Estimated by a model fitted to DFT

{"compound": "rutile TiO2", "system": "W on the Ti site paired with a Be interstitial", "method": "ML-predicted HSE06", "charge-neutral pair binding energy [eV]": 0.37}
{"compound": "beta-Si3N4", "system": "P_N-Sn_Si complex", "method": "estimated HSE06", "fixed-charge binding energy for P_N(+2) + Sn_Si(0) + h⁺ → P_N–Sn_Si(+3) [eV]": 1.45}
{"compound": "α-Al2O3", "space_group": "R-3c", "system": "Ag on Al's site next to Zn on Al's site", "method": "ML-estimated HSE06", "binding energy of the -2 complex [eV]": -0.13}
{"compound": "polar orthorhombic HfO2", "space_group": "Pca21", "system": "Li_Hf-Sc_Hf pair", "method": "ML-estimated HSE06", "binding energy (attraction positive) for Li_Hf(0) + Sc_Hf(0) → Li_Hf–Sc_Hf(0) [eV]": 0.96}
{"compound": "wurtzite AlN", "space_group": "P63mc", "system": "Ca on Al's site next to interstitial N", "method": "ML-predicted HSE06", "binding energy with pair and constituents neutral [eV]": 2.25}
{"compound": "α-GaN", "system": "nearest-neighbour configuration of Na at a site normally held by Ga and a vacancy left by a missing N atom", "method": "estimated HSE06", "binding energy with pair and constituents neutral [eV]": 4.78}
{"compound": "zinc-blende InP", "space_group": "F-43m", "system": "As_In-O_P pair", "method": "ML-estimated HSE06", "binding energy (positive if they attract) (As_In(0) + O_P(+1) → As_In–O_P(+1)) [eV]": 1.23}
{"compound": "bixbyite In2O3", "system": "Lu_In-N_i complex", "method": "ML-HSE06", "binding energy (positive if they attract) (Lu_In(0) + N_i(-1) → Lu_In–N_i(-1)) [eV]": 0.36}
{"compound": "monoclinic ZrO2", "space_group": "P21/c", "system": "Fe-on-Zr substitution as a nearest neighbour of N at a site normally held by O", "method": "estimated HSE06", "binding energy (attraction positive) for Fe_Zr(-1) + N_O(+2) → Fe_Zr–N_O(+1) [eV]": 1.32}
{"compound": "diamond cubic Si", "space_group": "Fd-3m", "system": "nearest-neighbor pair of a Li_i interstitial and substitutional P on the Si sublattice", "method": "ML-predicted HSE06", "fixed-charge binding energy (q = +2) [eV]": -0.55}
{"compound": "zinc-blende GaAs", "space_group": "F-43m", "system": "Cr interstitial in the first coordination shell of Al occupying one Ga site", "method": "ML-HSE06", "charge-neutral pair binding energy [eV]": 0.12}
{"compound": "α-quartz SiO2", "space_group": "P3221", "system": "first-neighbour pair formed by P on the Si sublattice and Ba occupying one Si site", "method": "ML-predicted HSE06", "energy released by the reaction Ba_Si(-2) + P_Si(-1) → Ba_Si–P_Si(-3) [eV]": 0.06}